tetragonal Ga2GeSe (space group I-42d), nitrogen-on-germanium substitution | ML-r2SCAN+rVV10 with HSE06 band edges (remark: further charges may be stable) | ε(+/0) − E_v 1.11 eV